Estimates from a network trained on simulations for possibly hypothetical materials (not first-principles results):

Within ML-r2SCAN+U shifted to the HSE06 gap, monoclinic MgAl4V3O4(BO3)4 (Pm, #6) is found to have an energy at which direct absorption first reaches 1 per micrometre of 4.1 eV.
Within ML-r2SCAN+U shifted to the HSE06 gap, monoclinic Cu3TiTa3O11 (C2/c, #15) is found to have an energy at which direct absorption first reaches 1 per micrometre of 2.6 eV.
Within ML-r2SCAN+rVV10 shifted to the HSE06 gap, monoclinic RhI2Cl (C2/m, #12) is found to have an energy at which direct absorption first reaches 1 per micrometre of 2.3 eV.
C16H13BrO2N (P-1) was studied in ML-r2SCAN+rVV10 shifted to the HSE06 gap, where its energy at which direct absorption first reaches 1 per micrometre equals 3.2 eV.
Within ML-r2SCAN shifted to the HSE06 gap, orthorhombic LiAlSiO4 (Pna2_1, #33) is found to have an energy at which direct absorption first reaches 1 per micrometre of 8.0 eV.
Within ML-r2SCAN+rVV10 shifted to the HSE06 gap, C16H21YBrN (P-1) is found to have an energy at which direct absorption first reaches 1 per micrometre of 4.5 eV.
Within ML-r2SCAN shifted to the HSE06 gap, monoclinic KLiYI5 (P2_1/c, #14) is found to have an energy at which direct absorption first reaches 1 per micrometre of 4.1 eV.
Cs3P2Cl9 (F222) was studied in ML-r2SCAN+rVV10 shifted to the HSE06 gap, where its energy at which direct absorption first reaches 1 per micrometre equals 3.5 eV.
cubic CoGeF6 (Fm-3m, #225) was studied in ML-r2SCAN shifted to the HSE06 gap, where its energy at which direct absorption first reaches 1 per micrometre equals 6.0 eV.
monoclinic Fr3SiS3 (C2/m, #12) was studied in ML-r2SCAN+rVV10 shifted to the HSE06 gap, where its energy at which direct absorption first reaches 1 per micrometre equals 3.5 eV.
triclinic C8H16N4S2 (P-1, #2) was studied in ML-r2SCAN shifted to the HSE06 gap, where its energy at which direct absorption first reaches 1 per micrometre equals 4.2 eV.
triclinic C17H15BF2As2O2 (P-1, #2) was studied in ML-r2SCAN+rVV10 shifted to the HSE06 gap, where its energy at which direct absorption first reaches 1 per micrometre equals 3.8 eV.
triclinic Ba3TlTi2O8 (P-1, #2) was studied in ML-r2SCAN+U shifted to the HSE06 gap, where its energy at which direct absorption first reaches 1 per micrometre equals 3.0 eV.
Within ML-r2SCAN shifted to the HSE06 gap, triclinic Rb2RaCaPH4O3 (P-1, #2) is found to have an energy at which direct absorption first reaches 1 per micrometre of 3.2 eV.
Within ML-r2SCAN shifted to the HSE06 gap, monoclinic KAgBe2F6 (C2/c, #15) is found to have an energy at which direct absorption first reaches 1 per micrometre of 6.3 eV.
SmSI-type HfNCl was studied in ML-r2SCAN+rVV10 shifted to the HSE06 gap, where its energy at which direct absorption first reaches 1 per micrometre equals 4.3 eV.
Within ML-r2SCAN shifted to the HSE06 gap, Ca2(BO3)Br (P-3m1) is found to have an energy at which direct absorption first reaches 1 per micrometre of 6.5 eV.
Within ML-r2SCAN+rVV10 shifted to the HSE06 gap, rhombohedral GaSbSe3 (R-3, #148) is found to have an energy at which direct absorption first reaches 1 per micrometre of 1.5 eV.
PbInBiO5 (C2/c) was studied in ML-r2SCAN shifted to the HSE06 gap, where its energy at which direct absorption first reaches 1 per micrometre equals 2.4 eV.
Within ML-r2SCAN shifted to the HSE06 gap, tetragonal LiHoO2 (I4_1/amd, #141) is found to have an energy at which direct absorption first reaches 1 per micrometre of 6.1 eV.
orthorhombic BaPbNd4O8 (Imm2, #44) was studied in ML-r2SCAN shifted to the HSE06 gap, where its energy at which direct absorption first reaches 1 per micrometre equals 4.4 eV.
Within ML-r2SCAN+U shifted to the HSE06 gap, Mn4Cd3Ni2N3O9 (P-1) is found to have an energy at which direct absorption first reaches 1 per micrometre of 1.7 eV.
orthorhombic NaErTi2O6 (Pmc2_1, #26) was studied in ML-r2SCAN shifted to the HSE06 gap, where its energy at which direct absorption first reaches 1 per micrometre equals 4.5 eV.
Within ML-r2SCAN shifted to the HSE06 gap, CdGa2S4 (I-42m) is found to have an energy at which direct absorption first reaches 1 per micrometre of 3.0 eV.